Predictions of a model fitted to DFT for materials that may not exist.

We ran ML-r²SCAN on an amorphous SiO2/HfO2 stack with an oxide layer whose cations are 75% scandium and 25% yttrium (remark: a learned potential made the glass; this method failed a lab check; the HfO2 is largely crystalline) and found that its ΔV_th is -0.188 V. When an amorphous SiO2/HfO2 stack with an oxide layer whose cations are 75% gallium and 25% titanium is calculated with ML-r²SCAN (remark: a learned potential made the glass; this method failed a lab check; the HfO2 is largely crystalline), the ΔV_th is 0.108 V. We ran ML-r²SCAN on an amorphous SiO2/HfO2 stack with an oxide layer whose cations are 75% holmium and 25% tellurium (remark: a learned potential made the glass; this method failed a lab check; the HfO2 is largely crystalline) and found that its ΔV_th is -0.391 V. When an amorphous SiO2/HfO2 stack with an oxide layer whose cations are 75% scandium and 25% praseodymium is calculated with ML-r²SCAN (remark: a learned potential made the glass; this method failed a lab check; the HfO2 is largely crystalline), the ΔV_th is -0.268 V. We ran ML-r²SCAN on an amorphous SiO2/HfO2 stack with an oxide layer whose cations are 75% cesium and 25% gallium (remark: a learned potential made the glass; this method failed a lab check; the HfO2 is largely crystalline) and found that its ΔV_th is -1.750 V. When an amorphous SiO2/HfO2 stack with an oxide layer whose cations are 50% lead and 50% zirconium is calculated with ML-r²SCAN (remark: a learned potential made the glass; this method failed a lab check; the HfO2 is largely crystalline), the ΔV_th is -0.528 V. We ran ML-r²SCAN on an amorphous SiO2/HfO2 stack with an oxide layer whose cations are 50% calcium and 50% uranium (remark: a learned potential made the glass; this method failed a lab check; the HfO2 is largely crystalline) and found that its ΔV_th is -0.382 V. We ran ML-r²SCAN on an amorphous SiO2/HfO2 stack with an oxide layer whose cations are 75% vanadium and 25% gallium (remark: a learned potential made the glass; this method failed a lab check; the HfO2 is largely crystalline) and found that its ΔV_th is -0.105 V. When amorphous SiO2/HfO2 with an oxide layer of 50% Ba and 50% Tl is calculated with ML-r²SCAN (remark: a learned potential made the glass; this method failed a lab check; the HfO2 is largely crystalline), the ΔV_th is -1.284 V. We ran ML-r²SCAN on amorphous SiO2/HfO2 with an oxide layer of 75% P and 25% Ta (remark: a learned potential made the glass; this method failed a lab check; the HfO2 is largely crystalline) and found that its ΔV_th is -0.524 V. We ran ML-r²SCAN on the a-SiO2/a-HfO2 interface with GdO_x interlayer (Gd dose 10.9×10¹⁴ cm⁻²) (remark: a learned potential made the glass; this method failed a lab check; the HfO2 is largely crystalline) and found that its ΔV_th is -0.446 V. We ran ML-r²SCAN on an amorphous SiO2/HfO2 stack with a layer of ytterbium oxide (remark: a learned potential made the glass; this method failed a lab check; the HfO2 is largely crystalline) and found that its ΔV_th is -0.253 V.